Estimates, from a fitted model

For each compound: ML-estimated c-axis length [Å]; ML-estimated enthalpy of formation [eV/atom]; ML-estimated Debye temperature [K]; ML-estimated room-temperature thermal conductivity [W/(m K)]
As$_2$Ni$_2$Pr (#139) 9.85 -0.9 308 14.9
NdAu3Al4.9In2.1 (R-3c) 20.30 -0.48 262 22.4
In$_2$Cu$_{0.96}$Ni$_{0.04}$O$_4$ (#139) 14.78 -1.5 378 5.3
LuPd6Se8 (R-3) 11.29 -0.60 208 2.18
C$_2$Eu$_2$MgO$_7$ (#113) 7.53 -2.6 400 2.97
Mg$_3$Ni (#185) 7.51 -0.10 383 56
Ba$_5$BrFe$_3$O$_{12}$ (#176) 11.50 -2.3 328 2.05
Sb$_{0.8}$Sn$_{0.2}$Cu$_3$S$_4$ (#121) 11.01 -0.32 296 2.63
AgAsSnZr (#129) 10.29 -0.61 294 14.7
H$_7$LiPt$_2$Ru (#194) 7.44 -0.17 273 9.8
InRbS$_8$W$_2$ (#164) 10.01 -0.70 160 1.46
BaCl$_2$Cu$_3$H$_6$O$_6$ (#166) 10.73 -1.3 314 2.02
O$_6$Tc$_2$W (#136) 7.46 -1.8 500 8.8
MgAg$_{0.965}$Ni$_{0.0035}$Fe$_{0.0015}$Sb$_{0.99}$ (#120) 7.91 -0.27 223 1.40
Cu$_6$Ga$_6$Ho (#139) 7.09 -0.27 357 32.1
Ge$_6$Pd$_6$V (#191) 6.28 -0.40 291 7.2
BH$_2$ (#139) 6.32 0.01 325 6.9
Pb$_{0.4}$Ca$_{0.3}$Sr$_{0.294}$Ba$_{0.006}$MoO$_4$ (#88) 13.62 -2.3 315 1.89
Ag$_2$N$_2$Zr (#164) 6.67 -0.55 315 2.92
Ag$_2$As$_2$Sr (#139) 10.71 -0.51 228 13.0
Pd$_5$SnTe (#123) 7.77 -0.43 228 19.3
Tb2Ga6Si4H (R-3m) 16.33 -0.32 342 16.8
Hg$_2$Pd (#140) 3.316 -0.24 166 55
Cu$_{0.925}$In$_{0.925}$Fe$_{0.09}$Mn$_{0.06}$Se$_2$ (#122) 12.09 -0.51 216 2.83
InMgPt$_2$ (#123) 5.48 -0.72 255 122
CaFe$_4$KP$_4$ (#123) 11.53 -0.68 397 5.8
AsMoO (#129) 6.99 -1.1 363 8.2
Y2Re6Se11 (R-3c) 14.67 -0.77 202 2.03
O$_9$Si$_3$SnTl$_2$ (#165) 10.78 -2.4 390 1.87
K3SeO2F5 (I41/a) 11.55 -2.2 228 0.74
CsNdTe4 (P4/nbm) 9.46 -1.1 163 0.80
LaPrS2O (P4/nmm) 12.25 -2.9 292 1.59